Estimates for ideal, clean interfaces

orthorhombic antiperovskite Sr3SiO(010) on cubic BeS(110) by ML-predicted r2SCAN+rVV10 -> work per unit area to separate the interface into two free surfaces 1 J m⁻²
Pm-3n W(110) on I-43d Bi4Si3O12(110) by ML-predicted r2SCAN+rVV10 (remark: this method failed a lab check: work of separation) -> work per unit area to separate the interface into two free surfaces 2.6 J m⁻²
tetragonal HfSiS(001) on pyrochlore Gd2Ti2O7(100) by ML-predicted r2SCAN+rVV10 (remark: this method failed a lab check: work of separation) -> work per unit area to separate the interface into two free surfaces 1.3 J m⁻²
Cmcm Pd3S(111) on F-43m NiMnSb(111) by ML-predicted r2SCAN+rVV10 -> work per unit area to separate the interface into two free surfaces 3.4 J m⁻²
hexagonal NbSi2(0001) on hexagonal K3P(0001) by ML-predicted r2SCAN+rVV10 (remark: this method failed a lab check: work of separation) -> work per unit area to separate the interface into two free surfaces 0.6 J m⁻²
fcc Pd(111) on cubic ScPt3(100) by ML-predicted r2SCAN+rVV10 -> work per unit area to separate the interface into two free surfaces 4.2 J m⁻²
Pm-3m TiRu(110) on Fddd TiSi2(010) by ML-predicted r2SCAN+rVV10 -> work per unit area to separate the interface into two free surfaces 3.6 J m⁻²
orthorhombic BaPd(010) on fcc Co(111) by ML-predicted r2SCAN+rVV10 -> work per unit area to separate the interface into two free surfaces 1.7 J m⁻²
cubic Pd3Sn(111) on cubic C(111) by ML-predicted r2SCAN+rVV10 (remark: this method failed a lab check: work of separation) -> work per unit area to separate the interface into two free surfaces 3.8 J m⁻²
hexagonal Ru2B3(10-10) on chalcopyrite ZnSnSb2(110) by ML-predicted r2SCAN+rVV10 (remark: this method failed a lab check: work of separation) -> work per unit area to separate the interface into two free surfaces 1.9 J m⁻²
β′-NbRu(101) on tetragonal Ni3P(101) by ML-predicted r2SCAN+rVV10 -> work per unit area to separate the interface into two free surfaces 4 J m⁻²
tetragonal NbTe4(110) on cubic RhSi(110) by ML-predicted r2SCAN+rVV10 -> work per unit area to separate the interface into two free surfaces 1 J m⁻²